Properties predicted by machine learning for materials that may not exist (not calculations)

With ML-r2SCAN with HSE06 band edges, we obtain for As on Ge's site in AgAlGe2O6 [C2/c] (remark: further charges may be stable) a (0/-) level relative to the valence band maximum of 2.31 eV.
With ML-r2SCAN+rVV10 with HSE06 band edges, we obtain for Co on Mg's site in CaMg2Bi2 [P-3m1] (remark: further charges may be stable) a (0/-) level relative to the valence band maximum of 0.49 eV.
With ML-r2SCAN with HSE06 band edges, we obtain for interstitial Al in NaAlS2 [I-42d] (remark: further charges may be stable) a (0/-) level relative to the valence band maximum of 3.73 eV.
With ML-HSE06 hybrid DFT, we obtain for the point defect B(N) in Ca₄SiN₄ [P2₁/c, No. 14] (remark: further charges may be stable) a (0/-) level relative to the valence band maximum of 1.84 eV.